These calculated values have been blurred a little, so none is exact

wurtzite GaN, Be-on-Ga substitution in the first coordination shell of Li substituting for Ga by approximate HSE06 (remark: the host may rearrange around Be_Ga–Li_Ga(0)) -> binding energy (positive if they attract) (between neutral defects) 0.94 eV
2H-WSe2, nearest-neighbor pair of a Re atom occupying a W site and substitutional Cl on the Se sublattice by approximate HSE06 -> ε(+2/+1) above the valence band maximum -0.08 eV
baddeleyite (ZrO2), nearest-neighbor pair of the Zr vacancy and a F_O substitution by approximate HSE06 (remark: F_O–v_Zr can rearrange into a lower defect; v_Zr can rearrange into a lower defect) -> binding energy (positive if they attract) (F_O(+1) + v_Zr(-4) → F_O–v_Zr(-3)) 2.07 eV
α-Al2O3, complex of F in place of one O atom and Y on the Al site by approximate HSE06 -> +1/-1 charge-state transition energy above the VBM 6.66 eV
ZnSe [F-43m], Cd migration by the vacancy mechanism, zinc-blende, on Zn's site, paired with a vacancy of Zn, charge -2 by approximate r2SCAN -> kinetic barrier to long-range diffusion (in all three dimensions) 1.45 eV
silicon, N_Si-Se_Si complex by approximate HSE06 -> transition level above valence band (+1/0) 0.57 eV
rhombohedral YOF, Na on interstitial sites in the +1 charge state by approximate r2SCAN -> migration enthalpy (within the (0 0 1) plane) 3.64 eV
BAs [F-43m], La atom at an interstitial site with charge +3, zinc-blende by approximate r2SCAN (remark: r2SCAN's barrier changed by -0.31 eV from the smaller supercell to the larger, so it may not be converged in the cell's size; The final single points moved r2SCAN's barrier by +0.19 eV, so it depends on the k-points, or on which electronic state a run finds) -> hopping barrier for long-range diffusion (in all three dimensions) 2.18 eV
Si2N2O [Cmc21], C substituting for N paired with O replacing a N atom by approximate HSE06 (remark: C_N–O_N(0) has rearranged away from the named sites) -> transition level above valence band (+1/0) 1.83 eV
zircon-type HfSiO4, P-on-Si substitution and B at a site normally held by Si on neighbouring sites by approximate HSE06 -> binding energy, neutral complex from neutral partners 5.64 eV
zinc-blende GaAs, Zn on Ga's site next to Zn on Ga's site by approximate HSE06 -> binding energy, neutral complex from neutral partners -0.41 eV
In0.5Ga0.5As, with In and Ga in alternate (001) planes (the real alloy is mostly random), complex of Sn substituting for In and the Sn_In substitutional defect at nearest-neighbour separation by approximate HSE06 (remark: Sn_In–Sn_In(+2) can rearrange into a lower defect) -> binding energy for Sn_In(+1) + Sn_In(+1) → Sn_In–Sn_In(+2) -0.76 eV
BeO [P63mc], Cr migration by the interstitial mechanism, wurtzite, charge +3, unpaired electrons: 3 by approximate r2SCAN -> rate-limiting migration barrier (within the (0 0 1) plane) 2.11 eV
polar orthorhombic HfO2, Li in interstitial configuration in charge state +1 by approximate r2SCAN -> diffusion barrier (along [0 0 1]) 1.03 eV
3C-SiC, C vacancy by approximate HSE06 -> ε(+2/+1) measured down from the conduction band edge 0.03 eV
hexagonal La2O3, N_O–V_O complex in the -1 charge state by approximate r2SCAN (remark: At the highest saddle the closed shell isn't the lowest electronic state) -> activation energy for migration (within the (0 0 1) plane) 2 eV
TiO2 [I41/amd], vacancy-mediated C_O (V_O partner), q = 0, anatase by approximate r2SCAN -> diffusion barrier (along [0 1 0]) 2.01 eV
β-Ga2O3, substitutional beryllium on the gallium sublattice paired with chlorine substituting for oxygen by approximate HSE06 -> transition level above valence band (+2/+1) 0.33 eV
wurtzite ZnO [P63mc], S at a site normally held by O paired with Na occupying one Zn site at nearest-neighbour distance by approximate HSE06 -> ε(+3/+1) − E_V 0.71 eV
SnO2, Pt on interstitial sites carrying total charge +2, rutile by approximate HSE06 -> activation energy for migration (along [0 0 1]) 1.14 eV
zinc-blende ZnS, Al_Zn-V_S complex by approximate HSE06 -> +1/-1 thermodynamic level (from VBM) 2.68 eV
AlAs [F-43m], Co(i) carrying total charge +1, zinc-blende, unpaired electrons: 2 by approximate r2SCAN -> migration barrier (in all three dimensions) 1.04 eV
bcc W, Cr on the W site paired with a W vacancy by approximate r2SCAN (remark: The final single points moved r2SCAN's barrier by +0.25 eV, so it depends on the k-points, or on which electronic state a run finds) -> diffusion barrier (in all three dimensions) 1.72 eV
hexagonal BN, complex of C occupying one N site and C on the B sublattice at nearest-neighbour separation by approximate HSE06 -> binding energy (positive if they attract) (between neutral defects) 3.88 eV